Estimated by a model fitted to DFT

HoS (100) grown on Cu (111); estimated r²SCAN+rVV10; work of separation 1.7 J m⁻²
ZrNi3 (0001) grown on PrB6 (111); estimated r²SCAN+rVV10; work of separation 2.8 J m⁻²
Fm-3m CaO(100) on I-42d CuAlTe2(110); estimated r²SCAN+rVV10; work of separation 0.6 J m⁻²
P4/mmm PdHg(101) on Fddd TiSi2(111); estimated r²SCAN+rVV10; work of separation 2.1 J m⁻²